Cu(NO3)2 (space group R-3), (10-11) surface, from the bulk band edges / ML-HSE / ionization energy: 8.80 eV
CdZnO2 (space group Pna21), (100) surface, from the bulk band edges / ML-HSE / ionization energy: 6.61 eV
orthorhombic Sn₂CaO₃(001) surface (space group Pnma), from the bulk band edges / ML-r²SCAN / ionization energy: 4.90 eV
triclinic Ga₃Ba₃N₅(101̄) surface (space group P1̄), from the bulk band edges / ML-r²SCAN / ionization energy: 2.16 eV
Tl4MgCl6 (space group Im-3m), (110) surface, from the bulk band edges / ML-HSE / ionization energy: 6.53 eV
cubic ZrTl₂Cl₆(331) surface (space group Fm3̄m), from the bulk band edges / ML-HSE / ionization energy: 7.92 eV
SnSi3O8 (space group Immm), (011) surface, from the bulk band edges / ML-r²SCAN / ionization energy: 8.27 eV
LaBiO4 (space group C2/c), (11-1) surface, from the bulk band edges / ML-r²SCAN / ionization energy: 6.39 eV
Ba2CaAs4 (space group Fdd2), (100) surface, from the bulk band edges / ML-HSE / ionization energy: 3.73 eV
monoclinic C₄H₁₆Ge₄N₂O₂Pb(221̄) surface (space group P2₁/c), from the bulk band edges / ML-HSE / ionization energy: 5.42 eV
orthorhombic ReLa₂O₅(101) surface (space group Pnma), from the bulk band edges / ML-HSE / ionization energy: 4.37 eV
tetragonal HfSrN₂(001) surface (space group P4/nmm), from the bulk band edges / ML-HSE / ionization energy: 2.94 eV
hexagonal SrNaP(0001) surface (space group P6₃/mmc), from the bulk band edges / ML-r²SCAN / ionization energy: 2.28 eV
double perovskite PtMgLa₂O₆(111) surface, from the bulk band edges / ML-HSE / ionization energy: 6.32 eV
hexagonal Sn₃Ca₂O₈(112̄0) surface (space group P6₃mc), from the bulk band edges / ML-HSE / ionization energy: 7.34 eV
triclinic VYSe₂S₂(001) surface (space group P1̄), from the bulk band edges / ML-HSE / ionization energy: 6.86 eV
Ga2WMoO6 (space group C2/c), (201) surface, from the bulk band edges / ML-r2SCAN+U / ionization energy: 5.38 eV
orthorhombic Mg₆CaTe₃O₁₆(110) surface (space group Cmce), from the bulk band edges / ML-r²SCAN / ionization energy: 6.66 eV
CsGdS2 (space group R-3m), (01-12) surface, from the bulk band edges / ML-HSE / ionization energy: 5.03 eV
hexagonal AlAs(112̄0) surface (space group P6₃mc), from the bulk band edges / ML-HSE / ionization energy: 5.72 eV
monoclinic AlLiCl₄(001) surface (space group P2₁/c), from the bulk band edges / ML-HSE / ionization energy: 9.02 eV
tetragonal ZnY₂BaS₅(101) surface (space group I4/mcm), from the bulk band edges / ML-HSE / ionization energy: 6.10 eV
hexagonal LaS₃H₃(0001) surface (space group P6₃/m), from the bulk band edges / ML-HSE / ionization energy: 5.71 eV
triclinic Mn₂GaO₅(010) surface (space group P1̄), from the bulk band edges / ML-r²SCAN / ionization energy: 6.09 eV